These calculated values have been blurred a little, so none is exact

formula  system  method  remark  pair binding energy at total charge +1 [eV]
m-HfO2  Ti-on-Hf substitution paired with Sr substituting for Hf at nearest-neighbour distance  approximate HSE06  the host may rearrange around Sr_Hf–Ti_Hf(+1); a lower state of Sr_Hf–Ti_Hf(+1) may be missing; the host may rearrange around Sr_Hf(+1)  0.49